Surrogate-model predictions

o-HfO2 in Pca2_1, complex formed by substitutional N on the O site and substitutional B on the Hf site (NO–BHf) by ML-predicted HSE06 (remark: shallow levels aren't counted) => ε(0/2-) − Ev 2.56 eV